Estimates, from a fitted model

# ML-estimated bandgap [electronvolts]; ML-estimated thermal conductivity k [W/(m K)]; ML-estimated Debye temperature θ_D [kelvin]
Zn(NaO)2 = 3.45, 4.48, 415
SnGe3Te3.8S0.2 = 0.57, 0.95, 193
Mg0.1Cd0.9Se = 1.97, 3.10, 184
Fe(TlSeS)2 = 0.90, 0.85, 146
Pb0.9Sn0.1F2 = 5.11, 0.76, 199
CaZn2Sb1.96W0.04 = 0.25, 2.36, 230
RhPb6BrO7 = 1.88, 0.91, 175
Tl4V2S11 = 1.52, 0.76, 165
K1.125Cs0.125Bi7.25Pb3.5Se15 = 0.46, 0.63, 165
Na2SrNiSnS5 = 1.44, 1.23, 266
GdTiSbO6 = 3.53, 4.54, 461
Be3Ga2Ge6O18 = 6.00, 6.9, 551
Yb(BiO2)2 = 2.78, 1.95, 257
CuGa0.73In0.27Te2 = 1.20, 3.49, 217
Sm2BeTe5S11 = 1.59, 0.85, 207
In0.61Ga1.39CuS3.5 = 1.94, 2.18, 297
Tl0.85Sb0.9Sn0.15Se2 = 0.89, 0.442, 153
Pt2Pb3S8 = 1.04, 2.10, 190
SnSe0.2S1.8 (P-3m1) = 1.96, 3.02, 226
Rb2Ge2Hg3Se8 = 2.02, 0.395, 141
PbSn0.17Ti0.83O3 = 3.75, 1.61, 307
La3LuS6 = 2.11, 1.35, 280
K2Zn0.1Hg5.9S7 = 1.64, 0.58, 155
O7SbSc3 = 4.84, 3.58, 620